Surrogate-model predictions

film of orthorhombic NdRhO₃(011) on tetragonal HfSiO₄(110); ML-estimated r²SCAN+rVV10; work of separation: 1.77 J/m²
film of trigonal MgBe₂N₂(0001) on cubic K₂S(110); ML-estimated r²SCAN+rVV10; work of separation: 0.41 J/m²
film of hexagonal Sm(0001) on monoclinic PrCuS₂(001); ML-estimated r²SCAN+rVV10 (remark: this method failed a lab check: work of separation); work of separation: 2.27 J/m²
film of hexagonal ScTe(101̄0) on orthorhombic RuB₂(100); ML-estimated r²SCAN+rVV10; work of separation: 1.15 J/m²
film of cubic Ir(111) on orthorhombic LaAsTe(100); ML-estimated r²SCAN+rVV10 (remark: this method failed a lab check: work of separation); work of separation: 2.11 J/m²
film of tetragonal ZnGa₂Te₄(100) on cubic LiAlSi(100); ML-estimated r²SCAN+rVV10; work of separation: 1.94 J/m²
film of cubic NaF(100) on trigonal SrMg₂As₂(0001); ML-estimated r²SCAN+rVV10; work of separation: 0.55 J/m²
film of cubic Ba₃SnO(100) on cubic K₃OI(100); ML-estimated r²SCAN+rVV10 (remark: this method failed a lab check: work of separation); work of separation: 1.35 J/m²
R-3m NaInSe2(10-14) on Pnma SrHfO3(001); ML-estimated r²SCAN+rVV10; work of separation: 0.74 J/m²
film of orthorhombic Ir₂Si(001) on hexagonal Be(101̄1); ML-estimated r²SCAN+rVV10; work of separation: 4.06 J/m²
Fm-3m ScS(100) on Pmc21 AlGaN2(100) [wurtzite (11-20)]; ML-estimated r²SCAN+rVV10 (remark: this method failed a lab check: work of separation); work of separation: 2.44 J/m²
film of tetragonal Nb₄N₅(001) on monoclinic Pt₅Se₄(001); ML-estimated r²SCAN+rVV10; work of separation: 1.44 J/m²
film of cubic NbIr₃(100) on cubic CaF₂(110); ML-estimated r²SCAN+rVV10 (remark: this method failed a lab check: work of separation); work of separation: 1.08 J/m²
P63/mmc Nb4AlC3(0001) on I-43d Y2C3(100); ML-estimated r²SCAN+rVV10; work of separation: 2.87 J/m²
film of cubic DyH₂(110) on orthorhombic OsP₂(010); ML-estimated r²SCAN+rVV10 (remark: this method failed a lab check: work of separation); work of separation: 2.13 J/m²
film of rhombohedral Ga₇Te₁₀(011̄2) on cubic AgBr(110); ML-estimated r²SCAN+rVV10; work of separation: 0.61 J/m²
film of orthorhombic ZrGe(010) on orthorhombic Bi₂GeO₅(100); ML-estimated r²SCAN+rVV10 (remark: this method failed a lab check: work of separation); work of separation: 2.59 J/m²
CuPd(110)/LaInO₃(100) (orthorhombic perovskite type); ML-estimated r²SCAN+rVV10 (remark: this method failed a lab check: a work of adhesion's change between two substrates); work of separation: 1.49 J/m²
film of hexagonal MnAs(101̄1) on tetragonal Pt₂Si(101); ML-estimated r²SCAN+rVV10; work of separation: 2.13 J/m²
film of orthorhombic NiSi(001) on cubic ScPt₃(110); ML-estimated r²SCAN+rVV10; work of separation: 4.28 J/m²
film of cubic Pd(110) on hexagonal Pd₂Ge(101̄0); ML-estimated r²SCAN+rVV10; work of separation: 3.43 J/m²
Na(110)/ZrO₂(100) (polar orthorhombic hafnia structure); ML-estimated r²SCAN+rVV10 (remark: this method failed a lab check: a work of adhesion's change between two substrates); work of separation: 0.92 J/m²
Fd-3m Bi2Ru2O7(111) on Fm-3m Al(111); ML-estimated r²SCAN+rVV10; work of separation: 3.29 J/m²
film of tetragonal Co₂B(101) on cubic NiSi₂(111); ML-estimated r²SCAN+rVV10; work of separation: 4.04 J/m²